Surrogate-model predictions

Crystal	Functional	Remark	Work of separation W_sep [J m⁻²]
TbZn(100) deposited on GeS(001)	ML-r2SCAN+rVV10	this method failed a lab check: work of separation	3.5
LiPb(11-20) deposited on Nb3Si(100)	ML-r2SCAN+rVV10	-	2.09
Hf2Si(101) deposited on TiAl3(112)	ML-r2SCAN+rVV10	-	3.1
ThGe(100) deposited on ErMg(100)	ML-r2SCAN+rVV10	-	2.11
TiIr3(110) deposited on CaAg(001)	ML-r2SCAN+rVV10	-	3.31
AgGaS2(101) deposited on MgSiAs2(101)	ML-r2SCAN+rVV10	-	0.81
Cd(10-10) deposited on SrMg2Bi2(10-11)	ML-r2SCAN+rVV10	this method failed a lab check: work of separation	0.72
Ti2AlC(0001) deposited on Pt(100)	ML-r2SCAN+rVV10	-	6.44
Pm-3m YPd3(110) on I4/mmm HfH2(112)	ML-r2SCAN+rVV10	-	3.07
SrMg(100) deposited on TiAl3(001)	ML-r2SCAN+rVV10	-	2.03
ScPO4(110) deposited on Cr2O3(01-12)	ML-r2SCAN+rVV10	-	0.76
Cr3C(001) deposited on HfSi2(010)	ML-r2SCAN+rVV10	-	5.2
LaScO3(001) deposited on PtP2(110)	ML-r2SCAN+rVV10	-	1.48
P-3m1 TiTe2(0001) on Pn-3m Cu2O(111)	ML-r2SCAN+rVV10	this method failed a lab check: work of separation	0.81
Pd(111) on Nb2C(01−12) (anti-CdI2 structure)	ML-r2SCAN+rVV10	this method has passed no lab check, and failed one on pairs that react	4.09
ZnAs2(100) deposited on Ca3Ti2O7(100)	ML-r2SCAN+rVV10	-	0.69
C2/m CuAl(10-1) on P4/nmm SmSF(001)	ML-r2SCAN+rVV10	this method failed a lab check: work of separation	1.24
P6/mmm TaB2(10-12) on I41/amd HfSiO4(100)	ML-r2SCAN+rVV10	this method failed a lab check: work of separation	1.2
I4/m Nb4N5(001) on Cmcm SnSe(010)	ML-r2SCAN+rVV10	this method failed a lab check: work of separation	0.87
Pm-3m CoAl(110) on Pnma LaAsTe(101)	ML-r2SCAN+rVV10	this method failed a lab check: work of separation	1.3
OsAl2(001) deposited on Bi2Te3(0001)	ML-r2SCAN+rVV10	-	0.85
Ti3B4(001) deposited on AlB2-type YSi2(10-10)	ML-r2SCAN+rVV10	-	3.04
I-4 Zr3Te(100) on F-43m InP(100)	ML-r2SCAN+rVV10	this method failed a lab check: work of separation	3.15
Ag(001) deposited on scheelite-structured BaWO4(101)	ML-r2SCAN+rVV10	this method failed a lab check: a work of adhesion's change between two substrates	0.49
IrGe(101) deposited on MnPd(101)	ML-r2SCAN+rVV10	-	2.97
P-6m2 NbN(10-11) on Cmcm TiSi2(010)	ML-r2SCAN+rVV10	-	3.5
P63/mmc BaAgSb(10-10) on Pm-3m RbAu(110)	ML-r2SCAN+rVV10	-	0.6
hexagonal NbN(10-10) deposited on TiAl(001)	ML-r2SCAN+rVV10	-	5.62
ThP(100) deposited on TlF(100)	ML-r2SCAN+rVV10	this method failed a lab check: work of separation	0.55
BaAl2O4(0001) deposited on LiTa3O8(010)	ML-r2SCAN+rVV10	-	1.73
P21/c MoO2(10-1) on R-3c Ti2O3(01-12)	ML-r2SCAN+rVV10	-	2.73
Os(0001) on MgTiO3(10−14) (ilmenite structure)	ML-r2SCAN+rVV10	this method failed a lab check: a work of adhesion's change between two substrates	1.39